Approximate values: calculated results with some random noise added.

The approximate r²SCAN+rVV10 with HSE06 band edges data give the valence-band offset (GaGeTe minus HfNCl) for a HfNCl/GaGeTe van der Waals heterostructure (remark: this method failed a lab check: barrier for holes) as about 1.95 eV.
According to approximate r²SCAN (VASP, relaxed), the change in electron Schottky barrier height for the amorphous Ti0.50(Si,Ge)0.50 contact to Si0.5Ge0.5 with Ge replaced by As at film site 11 (neighbouring atoms 5 Ti, 2 Ge and 1 Si, sample 11) equals 0.1 eV.
This section concerns Fd-3m Lu2Sn2O7(110) on Cc Cu2GeS3(010), whose conduction-band offset (Lu2Sn2O7 minus Cu2GeS3) in approximate r²SCAN+rVV10 with HSE06 band edges is about 1.2 eV.
For the upper-bound migration barrier for 3D percolation for Ge migration by the interstitial mechanism in Al2O3 (R-3c, corundum, charge 0), the approximate r2SCAN meta-GGA value is about 2.52 eV.
Approximate HSE06 hybrid DFT ΔE_seg (In0.5Al0.5As bulk → interface) for Cd substituting for Al, Ga or In at the In0.5Al0.5As/In0.5Ga0.5As(001) interface (incorporated dose: 1.44x10^14 at/cm2): -0.10 eV.
For a ZrSe3/WSi2N4 van der Waals heterostructure (remark: this method failed a lab check: barrier for holes), the approximate r²SCAN+rVV10 with HSE06 band edges valence-band offset (WSi2N4 minus ZrSe3) is about -0.2 eV.
Approximate r²SCAN (VASP, relaxed) impurity segregation energy from the bulk for P substituting for Ge in the amorphous Ti0.50(Si,Ge)0.50 contact film on Si0.5Ge0.5 (site 6 with 5 Ti, 1 Ge and 1 Si neighbors, wide sample 4): -1.24 eV.
The table lists the approximate r2SCAN meta-GGA charge-state transition level (0/2-) referenced to the VBM for a gallium vacancy next to a zirconium atom occupying a gallium lattice site in monoclinic gallium oxide (remark: Zr_Ga–v_Ga can rearrange into a lower defect) as 1.05 eV.
[approximate LDA (Quantum ESPRESSO, on a learned potential's structure)] The segregation energy normalized by the number of defects for the O-doped Ru (11-23) GB (interstitial site 1) is -1.7 eV.
Approximate HSE06 + spin-orbit coupling | MgSe/CdS0.8125Te0.1875 on InP(110) | conduction-band offset (CdS0.8125Te0.1875 minus MgSe) | -1.3 eV
